| Crystal | Space group | System | Functional | Remark | Result |
|---|---|---|---|---|---|
| tellurium trioxide | P212121 | (110)-oriented surface, from the bulk band edges | ML-r2SCAN | - | IP 9.2 eV |
| LaCuNb2O7Cl | P4/mmm | at 300 K | ML-r2SCAN | - | isotopically pure lattice thermal conductivity 4 W m⁻¹ K⁻¹ |
| S2Pd6In | P-3m1 | neutral sulfur vacancy, sulfur chemical potential at its upper limit | ML-r2SCAN | - | energy of formation 1.8 eV |
| Bi3PO7 | C2221 | - | ML-r2SCAN | - | effective mass of holes 1.7 m₀ |
| Co2ZnSi | P21 | - | ML-r2SCAN | - | estimated bandgap energy 0.0 eV |
| amorphous Hf51Ti24Si13Y12 oxide | - | - | ML-r2SCAN | a learned potential made the glass | static dielectric constant ε0 18 |
| SrCaOTe | R3 | - | ML-r2SCAN | - | low-frequency dielectric constant 12 |
| amorphous Al31Ti27La24Si18 oxide | - | - | ML-HSE06 | a learned potential made the glass | estimated band gap Eg including band-tail states 4.8 eV |
| Zn0.125Mg0.875S0.75Te0.25/InP0.875As0.125 heterojunction, coherently strained to (001)-oriented Al0.1875Ga0.8125As | - | - | ML-HSE06 with spin–orbit coupling | this method failed a lab check | valence band offset ΔEv (positive if lower in InAs0.125P0.875) -0.8 eV |
| Ca2NiAuTe | Imm2 | - | ML-r2SCAN | - | ΔHf -0.9 eV/atom |
| CsRbC2O4 | P21/c | O vacancy | ML-HSE06 | further charges may be stable | (0/+) level relative to the valence band maximum 2.0 eV |
| calcium sulfide | Fm-3m | lithium-on-calcium substitution | ML-r2SCAN with HSE06 band edges | further charges may be stable | (-/0) level relative to the valence band maximum 0.5 eV |